## interface of In$_{0.6875}$Al$_{0.3125}$As$_{0.625}$P$_{0.375}$ with Al$_{0.625}$Ga$_{0.375}$As$_{0.5}$Sb$_{0.5}$, pseudomorphic on GaAs(001)
ML-HSE06 + SOC results
remark: this method failed a lab check
hole barrier from the first layer into the second: -0.52 eV

## interface of In$_{0.375}$Ga$_{0.625}$As$_{0.4375}$Sb$_{0.5625}$ with In$_{0.0625}$Al$_{0.9375}$As$_{0.25}$P$_{0.75}$, pseudomorphic on InAs(110)
ML-HSE06 + SOC results
remark: this method failed a lab check
hole barrier from the first layer into the second: 0.77 eV

## interface of gallium antimonide with InAlAs (In content 43.75%), pseudomorphic on GaAs(001)
ML-HSE06 + SOC results
remark: this method failed a lab check
hole barrier from the first layer into the second: 1.33 eV

## interface of HgCdS (Hg content 56.25%) with In$_{0.3125}$Al$_{0.6875}$As$_{0.875}$P$_{0.125}$, pseudomorphic on In$_{0.553}$Ga$_{0.447}$As(110)
ML-HSE06 + SOC results
remark: this method failed a lab check
hole barrier from the first layer into the second: -0.60 eV

## interface of In$_{0.1875}$Al$_{0.8125}$As$_{0.125}$P$_{0.875}$ with GaAsP (P content 6.25%), pseudomorphic on Ge(001)
ML-HSE06 + SOC results
remark: this method failed a lab check
hole barrier from the first layer into the second: -0.77 eV

## Zn0.6875Cd0.3125Se0.8125Te0.1875/AlAs0.5Sb0.5 on Si0.25Ge0.75(001)
ML-HSE06 + SOC results
remark: this method failed a lab check
hole barrier from the first layer into the second: -0.76 eV

## In0.6875Al0.3125As/CdS0.9375Te0.0625 on GaSb(110)
ML-HSE06 + SOC results
remark: this method failed a lab check
hole barrier from the first layer into the second: 0.91 eV

## AlAs/In0.5Al0.5As0.6875Sb0.3125 on GaAs(001)
ML-HSE06 + SOC results
remark: this method failed a lab check
hole barrier from the first layer into the second: -1.00 eV